Machine-learning estimates, not calculations

Compound	Space group	Case	Method	Result
aluminum arsenide	-	complex formed by Fe incorporated on the Al sublattice and a vacancy on the Al sublattice	surrogate hybrid DFT (HSE06)	binding energy (positive if they attract) (Fe_Al(0) + v_Al(0) → Fe_Al–v_Al(0)) 0.31 eV
baddeleyite (zirconia)	-	complex formed by Li incorporated on the Zr sublattice and interstitial Na	ML-estimated hybrid DFT (HSE06)	binding energy (positive if they attract) (Li_Zr(-3) + Na_i(+1) → Li_Zr–Na_i(-2)) 1.72 eV
zincblende boron nitride	-	complex formed by C incorporated on the N sublattice and Cu incorporated on the B sublattice	ML-estimated hybrid DFT (HSE06)	binding energy (positive if they attract) (C_N(0) + Cu_B(+1) → C_N–Cu_B(+1)) 1.79 eV
monoclinic hafnium oxide	P2_1/c	complex formed by C incorporated on the Hf sublattice and Na incorporated on the Hf sublattice	estimated hybrid DFT (HSE06)	binding energy (positive if they attract) (between neutral defects) 1.86 eV
bixbyite indium oxide	-	complex formed by Be incorporated on the In sublattice and Mo incorporated on the In sublattice	ML-estimated hybrid DFT (HSE06)	binding energy (positive if they attract) (Be_In(-1) + Mo_In(+3) → Be_In–Mo_In(+2)) 1.49 eV
gallium nitride	-	complex formed by interstitial Co and the N self-interstitial	ML-estimated hybrid DFT (HSE06)	binding energy (positive if they attract) (between neutral defects) 2.16 eV
germanium	-	complex formed by substitutional Al and interstitial K	ML-estimated hybrid DFT (HSE06)	binding energy (positive if they attract) (Al_Ge(-1) + K_i(+1) → Al_Ge–K_i(0)) 0.41 eV
gallium antimonide	-	complex formed by Be incorporated on the Ga sublattice and interstitial Fe	estimated hybrid DFT (HSE06)	binding energy (positive if they attract) (between neutral defects) 0.67 eV